Values estimated by a neural network for materials that may not exist (not calculations).

Calculations on amorphous Ge38Ag23Te39 with ML-r²SCAN+rVV10 (remark: a learned potential made the glass) yield a formation energy of 0.07 eV/atom.

Calculations on amorphous Hf27.9Lu12.5O29.8N29.8 with ML-r²SCAN+rVV10 (remark: a learned potential made the glass) yield a formation energy of -2.71 eV/atom.

With ML-r²SCAN+rVV10, we obtain for amorphous strontium-germanium-tellurium (3 at.% Sr, 57 at.% Ge and 40 at.% Te) (remark: a learned potential made the glass) a formation energy of 0.04 eV/atom.

With ML-r²SCAN+rVV10, we obtain for amorphous Si-Al-Ti-O (cation ratio Si:Al:Ti = 47:43:10) (remark: a learned potential made the glass) a formation energy of -3.06 eV/atom.

With ML-DFT (r2SCAN), we obtain for amorphous titanium-zirconium-aluminum (49 at.% Ti, 37 at.% Zr and 14 at.% Al) (remark: a learned potential made the glass) a formation energy of 0.00 eV/atom.

Calculations on amorphous niobium-titanium-silicon (66 at.% Nb, 23 at.% Ti and 11 at.% Si) with ML-DFT (r2SCAN) (remark: a learned potential made the glass) yield a formation energy of -0.03 eV/atom.

Calculations on amorphous Mo61Ti19Bi20 with ML-DFT (r2SCAN) (remark: a learned potential made the glass) yield a formation energy of 0.28 eV/atom.

Calculations on amorphous tungsten-silicon-boron (30 at.% W, 9 at.% Si and 61 at.% B) with ML-DFT (r2SCAN) (remark: a learned potential made the glass) yield a formation energy of 0.05 eV/atom.

With ML-r²SCAN+rVV10, we obtain for amorphous Hf36La35Fe29 oxynitride with 39% N (remark: a learned potential made the glass) a formation energy of -2.54 eV/atom.

Calculations on amorphous Ni69B31 with ML-DFT (r2SCAN) (remark: a learned potential made the glass) yield a formation energy of -0.15 eV/atom.

Calculations on amorphous B0.623N0.377:H (23 at.% H, 2.744 g/cc) with ML-r²SCAN+rVV10 (remark: a learned potential made the glass) yield a formation energy of -0.39 eV/atom.

Calculations on amorphous Zr-Ti-Bi-Mg-O (cation ratio Zr:Ti:Bi:Mg = 55:29:8:8) with ML-r²SCAN+rVV10 (remark: a learned potential made the glass) yield a formation energy of -3.37 eV/atom.